Surrogate-model predictions for real and hypothetical materials (not simulated directly):

Q: What does ML-r2SCAN+rVV10 with HSE06 band edges give for cubic InAs (110) contacted by cubic V3Sn (110) (remark: this method failed a lab check)?
A: The Schottky barrier height for electrons is -0.35 eV.

Q: What does ML-r2SCAN+rVV10 with HSE06 band edges give for C2/m TaSb2(001) on F-43m BAs(110) (remark: this method failed a lab check)?
A: The Schottky barrier height for electrons is 1.44 eV.

Task: estimate the ML-r2SCAN+rVV10 with HSE06 band edges result for triclinic Mg2V2O7 (001) contacted by tetragonal MnPt (101) (remark: this method failed a lab check).
Answer: Schottky barrier height for electrons 0.60 eV

Task: estimate the ML-r2SCAN+rVV10 with HSE06 band edges result for monoclinic BaO2H2 (001) contacted by hexagonal HfB2 (10-11) (remark: this method failed a lab check).
Answer: Schottky barrier height for electrons 2.42 eV

Task: estimate the ML-r2SCAN+rVV10 with HSE06 band edges result for cubic TbN (100) contacted by cubic Ta (110) (remark: this method failed a lab check; 4f levels left out).
Answer: Schottky barrier height for electrons -0.34 eV

Q: What does ML-r2SCAN+rVV10 with HSE06 band edges give for rhombohedral LaAlO3 (10-14) contacted by orthorhombic WTe2 (001) (remark: this method failed a lab check)?
A: The Schottky barrier height for electrons is 2.45 eV.

Task: estimate the ML-r2SCAN+rVV10 with HSE06 band edges result for I41md TaP(001) on Pna21 MgSiN2(100) (remark: this method failed a lab check).
Answer: Schottky barrier height for electrons 2.66 eV

Task: estimate the ML-r2SCAN+rVV10 with HSE06 band edges result for trigonal BaMg2P2 (0001) contacted by cubic ScAl3 (110) (remark: this method failed a lab check).
Answer: Schottky barrier height for electrons 0.28 eV

Q: What does ML-r2SCAN+rVV10 with HSE06 band edges give for P63/mmc Co(10-11) on P-3m1 Hf2N2S(01-11) (remark: this method failed a lab check)?
A: The Schottky barrier height for electrons is 0.36 eV.

Task: estimate the ML-r2SCAN+rVV10 with HSE06 band edges result for rhombohedral SrNiF6 (11-20) contacted by cubic Nb3Pt (110) (remark: this method failed a lab check).
Answer: Schottky barrier height for electrons 0.43 eV

Q: What does ML-r2SCAN+rVV10 with HSE06 band edges give for cubic CdS (110) contacted by cubic CoGa (110) (remark: this method failed a lab check)?
A: The Schottky barrier height for electrons is -0.09 eV.

Task: estimate the ML-r2SCAN+rVV10 with HSE06 band edges result for tetragonal Na2HgO2 (110) contacted by hexagonal Hf (10-11) (remark: this method failed a lab check).
Answer: Schottky barrier height for electrons 0.28 eV

Q: What does ML-r2SCAN+rVV10 with HSE06 band edges give for Fddd TiSi2(001) on P63/mmc InGaO3(0001) (remark: this method failed a lab check)?
A: The Schottky barrier height for electrons is -0.28 eV.

Task: estimate the ML-r2SCAN+rVV10 with HSE06 band edges result for rhombohedral NaLuS2 (10-14) contacted by cubic CoSi2 (111) (remark: this method failed a lab check).
Answer: Schottky barrier height for electrons 1.15 eV

Q: What does ML-r2SCAN+rVV10 with HSE06 band edges give for hexagonal ZnO (10-10) contacted by monoclinic CuAl (001), coincidence cell 2 (remark: this method failed a lab check)?
A: The Schottky barrier height for electrons is -0.05 eV.

Task: estimate the ML-r2SCAN+rVV10 with HSE06 band edges result for orthorhombic CaB2O4 (101) contacted by tetragonal YSi2 (001) (remark: this method failed a lab check).
Answer: Schottky barrier height for electrons 2.55 eV